Output of a DFT surrogate (not simulated directly)

[ML-r2SCAN with HSE06 band edges] Bi4Si3O12 [I-43d], Cd on Bi's site (remark: further charges may be stable): (-1/0) defect level above the top of the valence band = 1.07 eV